{"formula": "MgSr2Te3", "sg": "P-3m1, no. 164", "xc": "ML-r²SCAN+rVV10", "predicted SOC-corrected minimum direct gap [eV]": 2.5}
{"formula": "As2BaMgSn", "sg": "P2/c, no. 13", "xc": "ML-r²SCAN+rVV10", "predicted SOC-corrected minimum direct gap [eV]": 1.1}
{"formula": "CuMnRbS2", "sg": "P2/c, no. 13", "xc": "ML-HSE06", "predicted SOC-corrected minimum direct gap [eV]": 2.7}
{"formula": "Ba4Mn3Sb2Te5Zn", "sg": "Pmn21, no. 31", "xc": "ML-HSE06", "predicted SOC-corrected minimum direct gap [eV]": 1.4}
{"formula": "Ag2Ga2S3Te", "sg": "C2, no. 5", "xc": "ML-r2SCAN", "predicted SOC-corrected minimum direct gap [eV]": 1.3}
{"formula": "Li4Na2O6U", "sg": "R-3m, no. 166", "xc": "ML-r2SCAN", "predicted SOC-corrected minimum direct gap [eV]": 2.2}
{"formula": "CsKS", "sg": "P4/nmm, no. 129", "xc": "ML-r²SCAN+rVV10", "predicted SOC-corrected minimum direct gap [eV]": 2.8}
{"formula": "H23Ir4K6Li3Mg2", "sg": "Fm-3m, no. 225", "xc": "ML-HSE06", "predicted SOC-corrected minimum direct gap [eV]": 3.1}
{"formula": "AlF10FrHgZr", "sg": "P1, no. 1", "xc": "ML-GW (G0W0@r²SCAN)", "predicted SOC-corrected minimum direct gap [eV]": 7.6}
{"formula": "Cl6KPb2Tl", "sg": "Pm, no. 6", "xc": "ML-r²SCAN+rVV10", "predicted SOC-corrected minimum direct gap [eV]": 2.5}
{"formula": "MoTe6W2", "sg": "Cm, no. 8", "xc": "ML-r²SCAN+rVV10", "predicted SOC-corrected minimum direct gap [eV]": 0.8}
{"formula": "PaTe3Tl", "sg": "R-3, no. 148", "xc": "ML-r²SCAN+rVV10", "predicted SOC-corrected minimum direct gap [eV]": 0.6}
{"formula": "K2Mg2Nb3BiO13", "sg": "Cm", "xc": "ML-r2SCAN", "predicted SOC-corrected minimum direct gap [eV]": 2.5}
{"formula": "AcI5K2", "sg": "Pnma, no. 62", "xc": "ML-r²SCAN+rVV10", "predicted SOC-corrected minimum direct gap [eV]": 3.5}
{"formula": "CaNa5P4Ta", "sg": "Cc, no. 9", "xc": "ML-HSE06", "predicted SOC-corrected minimum direct gap [eV]": 2.2}
{"formula": "AuH4Rb3", "sg": "Pmmn, no. 59", "xc": "ML-HSE06", "predicted SOC-corrected minimum direct gap [eV]": 2.9}